Estimates, from a fitted model

Columns: ML-estimated volume per atom [Å³]; ML-estimated shear modulus [GPa]; ML-estimated thermal conductivity κ [W/(m K)]; ML-estimated enthalpy of formation from the elements [eV/atom]; ML-estimated Young modulus [GPa]
ZnBrH4O5F (P-1, No. 2) | 11.05, 15.1, 0.96, -0.80, 38.8
MnC8O6F4 | 14.30, 7.3, 2.86, -1.04, 18.4
Cr23N6 | 10.77, 115, 9.2, -0.24, 302
WIrLaO6 (P-1, No. 2) | 13.21, 48.1, 3.55, -2.30, 129
IrH10Al5 (P2_1, No. 4) | 10.67, 23.5, 4.54, -0.17, 58
C2O2PBr | 18.61, 5.7, 3.78, -0.72, 14.0
TaS2Cl6 | 27.4, 5.8, 1.25, -1.00, 15.0
CuIn2H4S2O12 | 10.73, 26.1, 2.55, -1.45, 69
Sn4Ca3Li4 | 24.0, 25.0, 14.3, -0.55, 58
Eu2Ga9Ru5 | 16.54, 60, 7.5, -0.49, 153
Hg6As7 | 24.5, 17.1, 1.24, 0.03, 45.0
As4Nd3Pt7 | 18.41, 44.0, 7.6, -0.97, 120
AuCa2Ge | 24.4, 27.7, 1.34, -0.69, 70
EuBaGeSe4 | 29.7, 16.5, 0.92, -1.55, 41.8
K8Ba2Si8SO4 | 26.5, 16.1, 1.07, -1.05, 40.1
Cl6Cs2GdK | 34.5, 9.2, 0.84, -2.48, 23.8